Output of a DFT surrogate for possibly hypothetical materials:

ML-r²SCAN run on orthorhombic CaPdGa2Ge (Imm2) finished: resistivity times mean free path = 15.9 ×10⁻¹⁶ Ω m²